Predictions of a model fitted to DFT for real and hypothetical materials

Q: What does ML-r²SCAN with HSE06's shift give for amorphous Al59Sc23Si18 oxynitride with 50% N (remark: a learned potential made the glass; this method failed a lab check)?
A: The estimated Tauc gap is 4.31 eV.

Task: estimate the ML-r²SCAN with HSE06's shift result for non-crystalline Ga10Ge25Te23S42 (at.%) (remark: a learned potential made the glass; this method failed a lab check).
Answer: estimated Tauc gap 1.04 eV

Q: What does ML-r²SCAN with HSE06's shift give for non-crystalline Nb2O5–Ta2O5–MgO (36.9 mol% Nb2O5, 27 mol% Ta2O5, 36.1 mol% MgO) (remark: a learned potential made the glass; this method failed a lab check)?
A: The estimated Tauc gap is 4.38 eV.

Task: estimate the ML-r²SCAN with HSE06's shift result for amorphous Ge27Ga11S54Se8 (remark: a learned potential made the glass; this method failed a lab check).
Answer: estimated Tauc gap 2.03 eV